Properties predicted by machine learning for materials that may not exist (not calculations).

cubic Zn₄SSe₃ [#215] (300 K) was studied in ML-r2SCAN+rVV10, where its isochoric heat capacity equals 1.79 MJ/(m³ K).

tetragonal La₂Nb₄V₂Mo₂Rh₇ [#111] was studied in ML-r²SCAN, where its unscreened plasma energy of free electrons equals 3.02 eV.

rhombohedral Li₃GeSb₃Te₇ [#146] was studied in ML-r²SCAN, where its elastic constant (C13) equals 17 GPa.

Lu3Ag2InAl6 [R-3m] was studied in ML-r²SCAN, where its unscreened plasma energy of free electrons equals 4.08 eV.

Within ML-r²SCAN, tetragonal Nb₂Sn [#140] is found to have a lowest plasmon of 18.5 eV.

Within ML-HSE06 + spin-orbit coupling, In0.5Al0.5As0.9375P0.0625/Ge on Ge(110) is found to have an estimated first layer's gap of 1.36 eV.

Within ML-r²SCAN, monoclinic BaTc₂O₈ [#12] is found to have a distance to the next valence band of 0.006 eV.

The (10-10) facet of trigonal NiPtCrO₆ [#163] was studied in ML-r²SCAN, where its tensile surface stress averaged over directions equals -0.57 N/m.